Estimates, from a fitted model

# ML-estimated formation energy [eV per atom]; ML-estimated highest phonon frequency ω_max [cm^-1]; ML-estimated volume per atom [Å³ per atom]; ML-estimated bulk modulus [GPa]; ML-estimated thermal conductivity [W/(m K)]
LaTa3Ag2Br2O15 | -1.80 901 14.77 78 1.12
AsAuO4 | -0.82 887 15.01 24.2 7.0
NiO6Si2Sr | -2.87 1072 11.69 108 3.78
Cr3AsO6 | -2.07 814 10.92 144 4.25
Ir3Sc5 | -0.86 288 18.85 138 7.9
Na3PSe3 (R3c, no. 161) | -0.94 372 24.8 21.6 0.86
Al0.92In0.08N | -1.50 789 10.82 197 22.2
Br6ErNaRb2 | -2.11 202 34.6 16.4 0.63